Provenance: each value below was estimated by a machine-learned model emulating the named method, and none was calculated or measured. Some random noise has been added.

Surrogate r2SCAN+rVV10 relaxed film-substrate work of separation for Mo(110) on Sr-ended SrHfO3(010) (orthorhombic perovskite structure) with C at 0.44 monolayer coverage where the two meet (remark: this method failed a lab check: a work of adhesion's change between two substrates): 0.6 J/m2.
Estimated work of separation (relaxed separated slabs minus the joined interface, per unit area, with the impurity on its preferred side) for the Al3Sc(111)/rock salt-type TaN(001) junction incorporating 2.8 atoms of Mg per square nanometre (remark: this method has passed no lab check, and failed one on pairs that react) (surrogate r2SCAN+rVV10): about 1.41 J/m².
Within surrogate HSE06, the total binding energy (energy released on assembling the neutral cluster from isolated neutral defects) for a cluster of two Ge and one C substituted next to a vacancy in Si (Fd-3m) comes to about 1.6 eV.
With the surrogate HSE06 functional, the interstitial detachment energy (cost of moving the added interstitial far from the cluster, all species neutral) for one Co atom in an interstitial position attached to the InV complex in silicon works out to 2.7 eV.
What does surrogate r2SCAN+rVV10 give for the relaxed work of separation (impurity left on the energetically preferred surface) of Sb(0001) deposited over 1.3e15 atoms/cm² of O on TaSi2(10-11) (C40 structure) (remark: this method has passed no lab check, and failed one on pairs that react)? 0.3 J/m2.
[surrogate r2SCAN] The energy of segregation (dopant at the optimal interface site minus dopant in the semiconductor) for the Co interstitial at an interface site in the amorphous Sc0.9Al0.1O1.5/Si(001) stack (remark: an idealized interface; a learned potential made the glass) is -0.21 eV.
According to surrogate r2SCAN, the segregation energy (final minus initial energy as the dopant leaves the semiconductor interior for the best interface site) for a single Ni interstitial at the interface that Si(001) forms with Ti (remark: an idealized interface) equals -1.7 eV.
Checked the surrogate HSE06 pair binding energy (energy of the isolated neutral defects minus that of the neutral pair) for an extra Ta atom between lattice sites and a single As atom replacing S side by side in WS2 (P63/mmc) and got 2.4 eV.
As for interstitial vanadium at the interface of Ge(001) with an overlayer of Pd (remark: an idealized interface), the best-site segregation energy with surrogate r2SCAN comes out at -2.0 eV.
At the surrogate r2SCAN level, the interfacial dopant segregation energy for an extra B atom between lattice sites at an interface site in the amorphous Y2O3/Si(001) stack (remark: an idealized interface; a learned potential made the glass) is about -1.8 eV.
The binding energy (drop in energy from two distant neutral defects to one neutral pair) that surrogate HSE06 assigns to the first-neighbour pair formed by Ni on the B sublattice and a single Sc atom replacing B in BAs is about 0.67 eV.
The surrogate HSE06 pair dissociation energy (energy needed to split the neutral pair into isolated neutral defects) for a defect pair in wurtzite BeO with substitutional Si on the Be site next to one S atom in place of a host O atom is -0.1 eV.
Surrogate HSE06 | the 1NN complex of one Te atom in place of a host As atom with the N-on-As substitution in zinc-blende BAs | complex binding energy (sum of the two neutral formation energies minus that of the neutral pair) | 1.01 eV
Q: What is the surrogate HSE06 pairing energy (isolated neutral defects minus neutral pair, positive if bound) for one Co atom in an interstitial position in the first coordination shell of Bi substituting for O in Cu2O? A: 1.61 eV.
This section concerns the nearest-neighbour pair of the Pt interstitial and interstitial N in Ge (remark: all defects neutral), whose pairwise binding energy in surrogate HSE06 is 2.3 eV.
We consider the Rh(111)/cubic perovskite-type KTaO3(110) boundary decorated with F at 0.18 monolayer coverage (remark: not checked against measurements), for which the surrogate r2SCAN work of separation (relaxed, with the impurity staying on whichever surface gives the lower energy) is 1.19 J/m².
Surrogate HSE06 puts the pairwise binding energy for Cr at a site normally held by Mo and one Pt atom in place of a host Mo atom side by side in monolayer MoS2 (remark: all defects neutral) at 0.6 eV.
